film of hexagonal GaN(10-10) on cubic GaSb(100), lattice match 2 / ML-r2SCAN+rVV10 with HSE06 band edges / valence band offset (GaN relative to GaSb): -2.12 eV
InxAl1−xAs (x = 0.4375)/GaP heterojunction, coherently strained to (001)-oriented Al0.5625Ga0.4375P / ML-HSE06 with spin–orbit coupling (remark: this method failed a lab check) / valence band offset (In0.4375Al0.5625As relative to GaP): 0.53 eV
film of tetragonal SrO2(001) on M'-GdTaO4(010) / ML-r2SCAN+rVV10 with HSE06 band edges (remark: 4f levels left out) / valence band offset (SrO2 relative to GdTaO4): 1.61 eV
Mn2Re2SiGeO10 in No. 1 / ML-r2SCAN+U (remark: without LO-TO splitting) / highest phonon wavenumber at q = 0 (without LO–TO splitting): 927 cm^-1
Zn3CoWN4 in No. 111 / ML-r2SCAN / E_f: -0.12 eV per atom
HfZr7O8Se8 in No. 146, (01-12) surface, from the bulk band edges / ML-r2SCAN / valence band maximum below the vacuum level: 6.00 eV
In0.125Al0.5Ga0.375N/In0.25Al0.125Ga0.625N on ZnO(10−10) / ML-HSE06 with spin–orbit coupling (remark: this method failed a lab check) / conduction band offset (In0.25Al0.125Ga0.625N relative to In0.125Al0.5Ga0.375N): -0.60 eV
tin in No. 141, isolated Mn impurity / ML-r2SCAN / solution enthalpy referenced to the pure solute element: 0.54 eV
Nd3Er9Hf24Th8 in P3m1, (01-11) surface / ML-RPBE / O adsorption energy (RPBE): -3.27 eV
amorphous Ni47Si39Co14 / ML-r2SCAN (remark: a learned potential made the glass; the modulus is about 15% above a fully relaxed glass's) / Young's modulus E: 154 GPa
Hf3MoN6 in No. 1 / ML-r2SCAN / electronic dielectric constant: 9.9
Cu2ZnSiTe4 in I-42m, Pt on Si's site / ML-HSE06 (remark: further charges may be stable) / (0/-) thermodynamic transition level above the valence band edge: 0.53 eV
GdICl2 in P21/m / ML-r2SCAN+rVV10 / average electron effective mass: 26.9 m0
boron selenide in No. 7 / ML-r2SCAN+rVV10, without spin-orbit coupling, averaged at 300 K, over all directions / average hole effective mass: 0.88 m0
barium diselenide in No. 5, I_Se / ML-DD-RSH-CAM (remark: further charges may be stable) / (+/0) thermodynamic transition level above the valence band edge: 1.12 eV
CaRhMnSi2 in No. 35 / ML-r2SCAN / predicted E_gap: 0.00 eV
TiGe2O6 in P42/mnm / an ML model of a calculation of effective masses (r2SCAN on HSE06's structure, without spin-orbit coupling) / average hole effective mass: 1.50 m0
Sr2Ir3AuBi4 in No. 57 / ML-r2SCAN+rVV10 / plasma energy: 3.12 eV
Cd0.25Mg0.75S0.9375Se0.0625/Ge heterojunction, coherently strained to (110)-oriented Si0.5Ge0.5 / ML-HSE06 with spin–orbit coupling (remark: this method failed a lab check) / conduction band offset (Ge relative to Cd0.25Mg0.75S0.9375Se0.0625): -0.15 eV
manganese phosphorus triselenide in No. 162 / ML-PBEsol+U / electronic dielectric constant: 7.85
FePd8Pt3 in No. 12, (001) surface / ML-r2SCAN / oxygen adsorption energy calculated with the r²SCAN functional: 1.19 eV
Mn2WO4 in No. 14 / ML-HSE06, on the structure from r2SCAN+U / electronic dielectric constant: 5.73
double perovskite Ca2InTaO6 / ML-r2SCAN / static k value: 24.2
P-3m1 CaMg2As2(10-11) on Pnma Sb2S3(100) / ML-r2SCAN+rVV10 with HSE06 band edges / valence band offset (CaMg2As2 relative to Sb2S3): 1.23 eV